amorphous Hf79Co11Al10 oxide
functional: ML-r²SCAN
remark: a learned potential made the glass
static relative permittivity: 18

ZnCa4O5 in C2/m
functional: ML-r²SCAN
directionally averaged lattice thermal conductivity κl at 300 K for a monoisotopic composition (Peierls–Boltzmann equation, r2SCAN): 3.1 W/(m K)

Tl₁₂H₉Ag₃As₂N₂O₁₂ in P1̄
functional: ML-r2SCAN+rVV10
effective mass of electrons: 0.6 m₀

K₂Co₃Se₄ in Fmmm
functional: ML-r2SCAN+rVV10
remark: without LO-TO splitting
highest Γ-point phonon frequency: 275 cm⁻¹

SrCu(PO₄)Cl in R3̄, (0001) surface, from the bulk band edges
functional: ML-HSE
VBM depth below vacuum: 8.2 eV

Y₂ScPt₉ in P2
functional: ML-r²SCAN
Drude plasma energy ħΩ_p: 3.9 eV

Hf₆Cu₉Ru₂Rh in P1
functional: ML-r²SCAN
B0: 166 GPa

SrNi₂Ge₂O₇ in I4/mmm
functional: ML-r2SCAN+U
effective mass of electrons: 0.3 m₀

SnRuS in P2₁/c, (021) surface
functional: ML-r2SCAN+rVV10
specific surface energy: 1.2 J/m2

amorphous In₇Ge₁Se₉₂
functional: ML-r2SCAN+rVV10
remark: a learned potential made the glass
energy of formation from the elements: 0.0 eV atom⁻¹

Zn11Sc in Cm
functional: ML-r2SCAN+rVV10
Drude plasma energy ħΩ_p: 5.0 eV

N in Ru at 750 K
functional: ML-r²SCAN
Gibbs free energy of grain boundary segregation: -1.1 eV